Rough figures, taken from calculations and perturbed at random

YOF (R-3m), Zr migration by the interstitial mechanism, rhombohedral, charge +4
functional: approximate r²SCAN
remark: In r2SCAN the search met a form with two or more host atoms on other elements' sites, 3.4 eV under the path's top; The lowest form's or the saddle's largest moves, in the smaller cell and then in HSE06, add up to over 0.8 Å, so HSE06's value is less sure
barrier to migration along the (0 0 1) plane: 2.92 eV